Estimated by a model fitted to DFT

| formula | theory | remark | result |
|---|---|---|---|
| hexagonal Co(10-10)/Ca<sub>3</sub>SnO(100) | estimated r2SCAN+rVV10 | this method failed a lab check: work of separation | work of separation (WoS) 1.4 J/m^2 |
| I41/amd Sn(110) on R-3m Bi2Te3(0001) | estimated r2SCAN+rVV10 | this method failed a lab check: work of separation | work of separation (WoS) 0.35 J/m^2 |
| tetragonal GeO<sub>2</sub>(110)/BaHI(001) | estimated r2SCAN+rVV10 | - | work of separation (WoS) 0.31 J/m^2 |
| Pb(111) on top of ζ-Fe2N-type Mo<sub>2</sub>C(111) | estimated r2SCAN+rVV10 | this method has passed no lab check, and failed one on pairs that react | interfacial cleavage energy 2.1 J/m^2 |
| Cmce BaB2Se6(001) on R3m RbIO3(11-20) | estimated r2SCAN+rVV10 | - | work of separation (WoS) 0.4 J/m^2 |
| F-43m BeS(100) on Immm Na2PtO2(010) | estimated r2SCAN+rVV10 | - | work of separation (WoS) 1.45 J/m^2 |
| YGe<sub>3</sub>(010)/LaRh<sub>2</sub>(110) | estimated r2SCAN+rVV10 | - | work of separation (WoS) 3.61 J/m^2 |
| Sr(0001)/BaAgP(11-20) | estimated r2SCAN+rVV10 | this method failed a lab check: work of separation | work of separation (WoS) 1.24 J/m^2 |
| NdPt<sub>2</sub>(110)/K<sub>2</sub>SO<sub>4</sub>(001) | estimated r2SCAN+rVV10 | this method failed a lab check: work of separation | work of separation (WoS) 0.93 J/m^2 |
| cubic TaN(100)/Ni<sub>3</sub>Ge(100) | estimated r2SCAN+rVV10 | - | work of separation (WoS) 3.8 J/m^2 |
| Ca<sub>2</sub>SnO<sub>4</sub>(101)/ScAlN<sub>2</sub>(110) [wurtzite (10-10)] | estimated r2SCAN+rVV10 | - | work of separation (WoS) 1.51 J/m^2 |
| NiAl(110)/CuGaSe<sub>2</sub>(101) | estimated r2SCAN+rVV10 | this method failed a lab check: work of separation | work of separation (WoS) 1.27 J/m^2 |
| SrNbO<sub>3</sub>(010)/Pb(100) | estimated r2SCAN+rVV10 | - | work of separation (WoS) 1 J/m^2 |
| MgB<sub>2</sub>(0001)/Hf<sub>3</sub>Ge<sub>2</sub>(111) | estimated r2SCAN+rVV10 | - | work of separation (WoS) 4.72 J/m^2 |
| ZrGe(010)/PtCoO<sub>2</sub>(0001) | estimated r2SCAN+rVV10 | - | work of separation (WoS) 5.39 J/m^2 |
| Al(110)/ScF<sub>3</sub>(100) | estimated r2SCAN+rVV10 | this method failed a lab check: work of separation | work of separation (WoS) 0.65 J/m^2 |
| SrSn(010)/ZnSiAs<sub>2</sub>(110) | estimated r2SCAN+rVV10 | this method failed a lab check: work of separation | work of separation (WoS) 0.9 J/m^2 |
| P4/mmm NbIr(101) on Fdd2 PdF4(110) | estimated r2SCAN+rVV10 | this method failed a lab check: work of separation | work of separation (WoS) 5.31 J/m^2 |
| LaCuO<sub>3</sub>(11-20)/Ir<sub>2</sub>P(110) | estimated r2SCAN+rVV10 | - | work of separation (WoS) 2.1 J/m^2 |
| Fd-3m LuIr2(110) on Im-3 CoSb3(110) | estimated r2SCAN+rVV10 | this method failed a lab check: work of separation | work of separation (WoS) 3.15 J/m^2 |
| Pm-3m LaPd3(100) on P6/mmm NdGa2(10-12) | estimated r2SCAN+rVV10 | - | work of separation (WoS) 3.51 J/m^2 |
| TiAl(101) on TiSi(001) (FeB structure) | estimated r2SCAN+rVV10 | this method has passed no lab check, and failed one on pairs that react | interfacial cleavage energy 3.05 J/m^2 |
| Hf<sub>3</sub>Ge<sub>2</sub>(110)/DyH<sub>2</sub>(110) | estimated r2SCAN+rVV10 | - | work of separation (WoS) 2.53 J/m^2 |
| hexagonal C(0001)/CuGaS<sub>2</sub>(110) | estimated r2SCAN+rVV10 | this method failed a lab check: work of separation | work of separation (WoS) 0.26 J/m^2 |